Estimates, from a fitted model

# ML-estimated highest phonon frequency [cm-1]; ML-estimated mean atomic volume [Å³]; ML-estimated bulk modulus [GPa]
rubidium oxide (Rb11O3) = 224 57.1 6.0
Li4H2C3N4 = 3080 11.20 21.1
strontium dysprosium niobium oxide (Sr2DyNbO6) = 789 14.10 141
magnesium vanadium samarium oxide (Mg3V3SmO12) = 942 12.31 102
NaHI2F12 = 1052 14.68 14.5
strontium platinum zirconium oxide (Sr4PtZr3O12) = 796 13.46 156
Ag3ClCu3Se = 244 17.55 68
Ba2ZnSeO6 = 738 13.52 116
F = 1108 15.15 4.01
Pr0.17TiFeBi0.83PbO6 = 713 12.85 98
cadmium iron zinc telluride (Cd2Fe0.2Zn0.8Te3) = 188 31.5 42.2
YbH2CClO3 = 2697 12.03 43.1
barium strontium iridium oxide (BaSr2Ir2O7) = 685 14.08 137
K2SeF6 = 574 16.09 20.7
Fe0.94Mg0.06O = 485 10.14 159
SrMg(TiO3)2 = 777 10.97 171
KCs2InF6 = 484 19.69 34.2
Ni4Sb11.04Sn0.96 = 223 22.4 88
InMoO3 = 653 11.88 181
Gd3As3O14 = 905 13.60 121
Al3SnSbBr10 = 409 33.7 11.7
K2Sb2Bi2O7 = 677 18.91 29.2
cesium vanadium oxide (Cs3VO4) = 833 23.3 30.7
CsHBr2 = 1213 32.9 11.0
Zn2Cu2H2Mo2O11 = 1892 12.02 64
Rb3Fe2Br9 = 248 31.1 15.2
Sr3V2NiO9 = 868 12.55 120
CeSN2 = 1077 15.95 98
DyH2O2F = 2600 9.73 87
CsF0.71O0.29 = 371 27.7 23.2
Ba2Hg4TeO9 = 681 17.07 73
orthorhombic vanadium titanium oxide (V0.4Ti1.6O3) (No. 45) = 681 10.33 202